Machine-learning estimates, not calculations

According to ML-r2SCAN+rVV10, the tetragonal NbTe4(100)/trigonal CaIr2P2(10-10) interface (remark: this method failed a lab check: work of separation) has a work of separation W_sep of 1.3 J/m2.
According to ML-r2SCAN+rVV10, the fcc Pd(100)/cubic TmAu(110) interface has a work of separation W_sep of 3.9 J/m2.
At the ML-r2SCAN+rVV10 level, the cubic ZrN(100)/cubic PtSn2(110) interface shows a work of separation W_sep of 1.6 J/m2.
According to ML-r2SCAN+rVV10, Sr(001)/Co-terminated FeSi-type CoSi(111) (remark: this method has passed no lab check, and failed one on pairs that react) has a work of separation W_sep of 2 J/m2.
At the ML-r2SCAN+rVV10 level, the AuCu3-type TmIn3(110)/D0a TaNi3(010) interface shows a work of separation W_sep of 3.6 J/m2.
According to ML-r2SCAN+rVV10, I4/mmm NbPd3(001) on P63/mmc V2AlC(10-10) has a work of separation W_sep of 3.3 J/m2.
At the ML-r2SCAN+rVV10 level, the hexagonal Pt2Ge(10-11)/orthorhombic ScGe(010) interface shows a work of separation W_sep of 3.2 J/m2.
At the ML-r2SCAN+rVV10 level, Rh(001)/FeB-type TiSi(210) (remark: this method has passed no lab check, and failed one on pairs that react) shows a work of separation W_sep of 5 J/m2.
According to ML-r2SCAN+rVV10, the tetragonal TeO2(101)/P-AuBr(001) interface has a work of separation W_sep of 0.2 J/m2.
According to ML-r2SCAN+rVV10, Fd-3m Bi2Ir2O7(100) on Pm-3m TlCl(100) (remark: this method failed a lab check: work of separation) has a work of separation W_sep of 0.7 J/m2.
According to ML-r2SCAN+rVV10, the hexagonal Ta5N6(10-10)/C15 YNi2(110) interface has a work of separation W_sep of 3.8 J/m2.
At the ML-r2SCAN+rVV10 level, the thortveitite-type In2Si2O7(110)/hexagonal BN(0001) interface shows a work of separation W_sep of 0.4 J/m2.
At the ML-r2SCAN+rVV10 level, Pnma TiB(001) on I4/mmm ZrAl3(001) shows a work of separation W_sep of 3.5 J/m2.
At the ML-r2SCAN+rVV10 level, P63/mmc ZrNi3(10-10) on Pm-3m YB6(111) shows a work of separation W_sep of 3.3 J/m2.
At the ML-r2SCAN+rVV10 level, the hexagonal HfB2(0001)/cubic Ba3SnO(100) interface shows a work of separation W_sep of 2.2 J/m2.
At the ML-r2SCAN+rVV10 level, P63/mmc TaS2(0001) on Pnnm NiSb2(010) shows a work of separation W_sep of 0.6 J/m2.